Approximate values from a learned model for known or invented materials (not simulated directly)

Task: estimate the ML-r2SCAN+rVV10 with HSE06 band edges result for the GeO2(10-10) (P3121)/BaAl2O4(0001) (P6322) interface.
Answer: hole barrier from GeO2 into BaAl2O4 -0.9 eV

Task: estimate the ML-HSE06 hybrid DFT result for a-Si22.4La14.9Al2O41.9N18.8 (remark: a learned potential made the glass).
Answer: predicted Eg including tail states 4.3 eV

Q: What does ML-r2SCAN+rVV10 give for I4/mmm Hf3Te2(001) on Im-3m Li(110), fit 2 (remark: this method failed a lab check)?
A: The W_sep is 0.8 J m⁻².

Q: What does ML-r2SCAN+U give for Cu2PbI6 (copper lead iodide) (P21/c)?
A: The bulk modulus B is 11 GPa.

Q: What does ML-r2SCAN meta-GGA give for the (001) surface of Y6AlTlSb (yttrium aluminum thallium antimonide) (Amm2)?
A: The DFT-r2SCAN H2O adsorption energy is -1.2 eV.

Task: estimate the ML-r2SCAN meta-GGA result for intermetallic NiPd3Zr4 (P4/mmm).
Answer: bulk modulus B 151 GPa

Q: What does ML-r2SCAN meta-GGA give for the (101) surface of Pt7Sb3 (I4/mmm)?
A: The work function Φ is 4.8 eV.

Q: What does ML-r2SCAN and r2SCAN+rVV10 give for Cs2CeBr6 (cesium cerium bromide) (P-3m1)?
A: The ε(0) is 8.

Task: estimate the ML-HSE06 + SOC result for the junction between Zn0.4375Cd0.5625Se and CdS, pseudomorphic on Si0.25Ge0.75(001) (remark: this method failed a lab check).
Answer: electron barrier from Zn0.4375Cd0.5625Se into CdS -0.2 eV

Task: estimate the ML-r2SCAN+rVV10 result for CsRh3S5 (C2/m).
Answer: effective hole mass 2.1 m_e

Q: What does ML-r2SCAN with HSE06 band edges give for substitutional Pd on the O site in Bi25GaO39 (bismuth gallium oxide) (P1) (remark: further charges may be stable)?
A: The transition level ε(-1/0) measured from the VBM is 2.1 eV.

Task: estimate the ML-HSE06 hybrid DFT result for substitutional Hf on the Si site in MoSi15F64 (P-43m) (remark: further charges may be stable).
Answer: transition level ε(-1/0) measured from the VBM 5.1 eV

Q: What does ML-r2SCAN+rVV10 with HSE06 band edges give for substitutional Fe on the Ga site in GaAl4Sb5 (gallium aluminum antimonide) (Imm2) (remark: further charges may be stable)?
A: The transition level ε(-1/0) measured from the VBM is 0.5 eV.

Task: estimate the ML-r2SCAN+rVV10 result for KNaCdSiS4 (I-4) (temperature: 300).
Answer: direction-averaged phonon thermal conductivity of the isotopically pure crystal at 300 K from the Boltzmann transport equation with r2SCAN 1.1 W/mK

Task: estimate the ML-HSE06 hybrid DFT result for a (10-12)-oriented KLaFe(GeN)6 surface (P-31c) (from the bulk band edges).
Answer: IP 4.5 eV

Q: What does ML-HSE06 hybrid DFT give for Mg vacancy in K3Ba4NaLi4Mg4P8 (Pmma) (remark: further charges may be stable)?
A: The transition level ε(0/+1) measured from the VBM is 0.3 eV.

Q: What does ML-r2SCAN meta-GGA give for Ga/Hf site exchange in intermetallic HfGa2 (P6/mmm) (charge: 0)?
A: The ΔE for site exchange of a nearby atom pair is 2.9 eV.

Task: estimate the ML-r2SCAN+rVV10 result for KTaSb2O6 (C2/c) (temperature: 300).
Answer: direction-averaged phonon thermal conductivity of the isotopically pure crystal at 300 K from the Boltzmann transport equation with r2SCAN 1.7 W/mK

Q: What does ML-r2SCAN meta-GGA give for a film of Pt3Ta on Al2O3, with 4.5 O/nm² at the interface (remark: a learned potential made the glass)?
A: The work per unit area to separate the interface without relaxation is 2.7 J m⁻².

Q: What does ML-r2SCAN+rVV10 with HSE06 band edges give for the Ca3SnO(110) (Pm-3m)/BiOF(001) (P4/nmm) interface?
A: The hole barrier from Ca3SnO into BiOF is 4.5 eV.

Task: estimate the ML model of a learned potential result for a-Si-Y-Mg-O (cation ratio Si:Y:Mg = 61:20:19).
Answer: ρ 3.0 g/cm3

Task: estimate the ML-r2SCAN meta-GGA result for a-Si26.7Hf9.8B2.7O27.9N32.8 (remark: a learned potential made the glass).
Answer: ε(0) 10

Q: What does ML-r2SCAN with HSE06's shift give for amorphous Ta/Mg-doped HfO2 (6 cation % Ta and 3 cation % Mg) (remark: a learned potential made the glass; this method failed a lab check)?
A: The predicted Tauc gap is 5.2 eV.

Task: estimate the ML-r2SCAN meta-GGA result for intermetallic SrAg2In6 (P4/mmm).
Answer: enthalpy of formation -0.2 eV/atom

Task: estimate the ML-r2SCAN+U result for Na3Ca2PuO6 (sodium calcium plutonium oxide) (P312) (remark: without LO-TO splitting).
Answer: highest Γ-point phonon frequency 575 1/cm

Task: estimate the ML-r2SCAN meta-GGA result for iron-nickel-boron amorphous alloy (73 at.% Fe, 5 at.% Ni and 22 at.% B) (remark: a learned potential made the glass).
Answer: formation energy per atom 0.0 eV/atom

Q: What does ML-r2SCAN+rVV10 give for amorphous Y/Al-doped WO3 (16 cation % Y and 4 cation % Al) (remark: a learned potential made the glass)?
A: The ρ is 5.4 g/cm3.

Q: What does ML-r2SCAN meta-GGA give for strontium magnesium tetrafluoride (I41/a)?
A: The predicted Eg is 7.5 eV.

Task: estimate the ML-HSE06 hybrid DFT result for InIr(YO3)2 (R-3).
Answer: predicted Eg 3.2 eV

Task: estimate the ML-r2SCAN+rVV10 result for C14H20Se4 (P-3c1).
Answer: me* 1.9 m_e

Q: What does ML-HSE06 + SOC give for the junction between Al0.125Ga0.875As0.625Sb0.375 and InAs, pseudomorphic on InP(001) (remark: this method failed a lab check)?
A: The electron barrier from Al0.125Ga0.875As0.625Sb0.375 into InAs is -0.6 eV.

Q: What does ML-SCAN give for Bi2Si2O7 (Fd-3m)?
A: The shear elastic modulus is 113 GPa.